| compound | symmetry | theory | result |
|---|---|---|---|
| Pb3SnO5 | Immm | ML-r²SCAN+rVV10 | effective mass (holes) 1.5 m0 |
| Cs2W2O7 | P21/c | ML-r2SCAN | effective mass (holes) 4 m0 |
| SrSb2O6 | Pmma | ML-r2SCAN | effective mass (holes) 3 m0 |
| Al2Hg2PIF12 | Pnma | ML-r²SCAN+rVV10 | effective mass (holes) 5 m0 |
| ZrNaCsCl6 | Cmcm | ML-r²SCAN+rVV10 | effective mass (holes) 5 m0 |
| KBiNb4O4F16 | Pnn2 | ML-r2SCAN | effective mass (holes) 11 m0 |
| C14H14La2Sb2Cl12Pt | P-1 | ML-r²SCAN+rVV10 | effective mass (holes) 8 m0 |
| Ba4Mg8Co2Au2O17 | P-1 | ML-r²SCAN+U | effective mass (holes) 6 m0 |
| BaBi6O20V4 | P-1 | ML-r2SCAN | effective mass (holes) 5 m0 |
| Ti2SbS10 | P21212 | ML-r²SCAN+rVV10 | effective mass (holes) 3 m0 |
| CrOI | Pmmn | ML-r²SCAN+U+rVV10 | effective mass (holes) 0.7 m0 |
| Na2Hg3S4 | Pbca | ML-r2SCAN | effective mass (holes) 2.0 m0 |
| C7H5Br2FAs2O3 | P-1 | ML-r²SCAN+rVV10 | effective mass (holes) 5 m0 |
| Bi4Y2O8Te | I4/mmm | ML-HSE06 with spin-orbit coupling where it matters, averaged at 300 K, over all directions | HSE06 mean hole effective mass mh* 0.5 m0 |
| AlInLiSbN4 | Pc | ML-r²SCAN+rVV10 | effective mass (holes) 1.7 m0 |
| Cs2La2Zr4Mn3Se15 | P63 | ML-r²SCAN+rVV10 | effective mass (holes) 4 m0 |
| Li2RbKSi2F12 | P-1 | ML-r2SCAN | effective mass (holes) 24 m0 |
| InNa2CuO4 | I-42m | ML-r2SCAN | effective mass (holes) 3.2 m0 |
| BeCs4H6 | Cm | ML-r2SCAN | effective mass (holes) 2.3 m0 |
| Hf6In3Ga2F39 | P321 | ML-r2SCAN | effective mass (holes) 26 m0 |
| Sn3CeSr2Ba5O15 | P-1 | ML-r2SCAN | effective mass (holes) 3 m0 |
| PdRaF4 | Cmc21 | ML-r2SCAN | effective mass (holes) 7 m0 |
| C11H12O7S | P21/m | ML-r²SCAN+rVV10 | effective mass (holes) 8 m0 |
| LiSc(CN2)2 | Pbcn | ML-r2SCAN | effective mass (holes) 1.5 m0 |